W-Co-In compound W₃Co₂In₃ (P-62m, No. 189) by ML-r2SCAN meta-GGA => plasma frequency ω_p 2.74 eV
CaMnO₃ (calcium manganite) (P-1, No. 2), calculated at 300 K by ML-r2SCAN+U => κ_L (isotopically pure) 7.6 W/m-K
Ge–Sb–Se glass (14 at.% Ge, 14 at.% Sb and 72 at.% Se) by ML-r2SCAN+D3 (remark: a learned potential made the glass) => estimated band gap excluding tail states 1.52 eV
BCaF₅ (C2/c, No. 15), (0 0 1) face by ML-r2SCAN+rVV10 => surface energy σ 0.35 J m-2
Ta-Ni-Ag compound Ta₂Ni₉Ag (P4/mmm, No. 123) by ML-r2SCAN meta-GGA => estimated band gap 0.00 eV
HfSc₂Si₂ (hafnium scandium silicide) (P4/mbm, No. 127) by ML-r2SCAN meta-GGA => G 79 GPa
AsCa₆NP₂ (P2₁/c, No. 14), V_N by an ML model of the study of a defect (r2SCAN, against HSE06's band edges) (remark: further charges may be stable) => defect formation enthalpy at mid-gap E_F under the growth conditions most favourable to the defect 0.62 eV
ZrTe (zirconium monotelluride) (P-6m2, No. 187), (0001) face by ML-r2SCAN meta-GGA => surface energy σ 1.28 J m-2